Estimated by a model fitted to DFT

Calculations on Pm-3m ErMg(111) on P-3m1 BaMg2Sb2(0001) with ML-estimated r²SCAN+rVV10 (remark: this method failed a lab check: work of separation) yield an interface separation energy of 1.51 J m⁻². Calculations on gallium arsenide (110) with a tetragonal yttrium disilicide (001) overlayer with ML-estimated r²SCAN+rVV10 (remark: this method failed a lab check: work of separation) yield an interface separation energy of 0.9 J m⁻². Calculations on PtIn2(110) with a LuRh2(110) overlayer with ML-estimated r²SCAN+rVV10 yield an interface separation energy of 2.84 J m⁻². With ML-estimated r²SCAN+rVV10, we obtain for the magnesium carbonate (10−14) (calcite structure)/platinum(111) interface (remark: this method failed a lab check: a work of adhesion's change between two substrates) a work of interfacial separation per unit area of 0.57 J m⁻². With ML-estimated r²SCAN+rVV10, we obtain for thorium mononitride (111) with a dihafnium sulfide (0001) overlayer an interface separation energy of 3.56 J m⁻². Calculations on thallium indium disulfide (10-12) with a molybdenum(110) overlayer with ML-estimated r²SCAN+rVV10 (remark: this method failed a lab check: work of separation) yield an interface separation energy of 2.16 J m⁻². With ML-estimated r²SCAN+rVV10, we obtain for bismuth oxychloride (001) with a silver(110) overlayer (remark: this method failed a lab check: work of separation) an interface separation energy of 0.53 J m⁻². With ML-estimated r²SCAN+rVV10, we obtain for Ga2AsP(100) [zincblende (110)] with a Co2AlSi2(11-20) overlayer (remark: this method failed a lab check: work of separation) an interface separation energy of 1.87 J m⁻². Calculations on Ni(111) on AlF3(10−10) (rhombohedral trifluoride structure) with ML-estimated r²SCAN+rVV10 (remark: this method failed a lab check: a work of adhesion's change between two substrates) yield a work of interfacial separation per unit area of 0.75 J m⁻². Calculations on the Ta-terminated ditantalum nitride (10−11) (ε-Fe2N structure)/CuAu(101) interface with ML-estimated r²SCAN+rVV10 (remark: this method has passed no lab check, and failed one on pairs that react) yield a work of interfacial separation per unit area of 3.82 J m⁻². Calculations on zirconium trisulfide (001) with a CuAu(110) overlayer with ML-estimated r²SCAN+rVV10 (remark: this method failed a lab check: work of separation) yield an interface separation energy of 0.62 J m⁻². With ML-estimated r²SCAN+rVV10, we obtain for Pm-3m SrTl(111) on R-3m Bi2Te2Se(0001) (remark: this method failed a lab check: work of separation) an interface separation energy of 0.9 J m⁻². Calculations on Cu3Al(001) with a CuAl(10-1) overlayer with ML-estimated r²SCAN+rVV10 yield an interface separation energy of 3.27 J m⁻². Calculations on Fddd TiSi2(111) on P6/mmm YCo5(10-10) with ML-estimated r²SCAN+rVV10 yield an interface separation energy of 3.94 J m⁻². Calculations on iron monostannide (0001) with a niobium diselenide (0001) overlayer with ML-estimated r²SCAN+rVV10 yield an interface separation energy of 1.41 J m⁻². Calculations on cubic cadmium sulfide (110) with a lithium antimonide (110) overlayer with ML-estimated r²SCAN+rVV10 yield an interface separation energy of 0.82 J m⁻². With ML-estimated r²SCAN+rVV10, we obtain for zinc carbonate (10-14) with a cubic lanthanum(100) overlayer (remark: this method failed a lab check: work of separation) an interface separation energy of 1.33 J m⁻². Calculations on magnesium dititanate (001) with a gadolinium tantalate (010) overlayer with ML-estimated r²SCAN+rVV10 yield an interface separation energy of 1.19 J m⁻². With ML-estimated r²SCAN+rVV10, we obtain for zirconium diboride (0001) with a CoSn(20-21) overlayer an interface separation energy of 3.87 J m⁻². With ML-estimated r²SCAN+rVV10, we obtain for P63/mmc Os(10-11) on Pnnm OsP2(001) (remark: this method failed a lab check: work of separation) an interface separation energy of 4.46 J m⁻². Calculations on titanium diselenide (0001) with a 1T'-MoTe2(001) overlayer with ML-estimated r²SCAN+rVV10 yield an interface separation energy of 0.35 J m⁻². Calculations on tetragonal hafnium oxide (001) with an Ag2BaSnS4(001) overlayer with ML-estimated r²SCAN+rVV10 yield an interface separation energy of 0.61 J m⁻². With ML-estimated r²SCAN+rVV10, we obtain for I4/mcm Co2B(101) on P63/mmc MnSb(10-10) an interface separation energy of 2.75 J m⁻². Calculations on CZTS(001) with an YZn(100) overlayer with ML-estimated r²SCAN+rVV10 (remark: this method failed a lab check: work of separation) yield an interface separation energy of 3.48 J m⁻².